Approximate values: calculated results with some random noise added.

The approximate r2SCAN+rVV10 with HSE06 band edges value of the ΔE_c (WS2 relative to Mo0.25W0.75Te2) for WS2 on Mo0.25W0.75Te2 is -0.11 eV.
In the approximate r2SCAN+rVV10 with HSE06 band edges description of P-3m1 CaCd2As2(0001) on P-3m1 HfS2(0001), the ΔE_c (CaCd2As2 relative to HfS2) is 0.58 eV.
Property: association energy for neutral pair from neutral constituents (positive means attraction); system: interstitial O next to interstitial O in diamond cubic Si (Fd-3m); approximate DFT-HSE06 value: about 0.78 eV.
Modelling Pt hopping between interstitial positions in ZnTe (neutral charge state) with approximate DFT-HSE06, one finds that the migration barrier for 3D percolation is 0.33 eV.
If you need the segregation energy from bulk AlAs for substitutional Zn on the Al or Ga site at the AlAs/GaAs(001) heterointerface (1.56×10¹⁴ cm⁻²), approximate DFT-HSE06 gives about -0.23 eV.
Approximate r2SCAN+rVV10 with HSE06 band edges ΔE_v (MgAl2Se4 relative to CF) for a bilayer with CF on top of MgAl2Se4 (remark: this method failed a lab check: barrier for holes): 3.37 eV.
The entry for the Zn impurity in Co at T = 550 K records the approximate DFT-r2SCAN Gibbs free energy of grain boundary segregation as -0.4 eV.
Method: approximate DFT-HSE06; property: migration barrier for 3D percolation; structure: Cr hopping between interstitial positions in ZnS (F-43m, zinc-blende, 1+ charge state, unpaired electrons: 5); value: about 0.4 eV.
[approximate DFT-r2SCAN] The impurity transfer energy from bulk In0.5Ga0.5P to bulk In0.5Al0.5P for Fe in place of Al, Ga or In at the interface of In0.5Al0.5P on In0.5Ga0.5P(001) (1.55×10¹⁴ per cm²) is about 0.13 eV.
